Learned estimates of DFT results (not calculations)

Calculations on Pd2Mo2AlMn7Zr2 in Cmm2, No. 35 with ML-GGA-PBEsol yield a predicted Eg of 0.00 eV.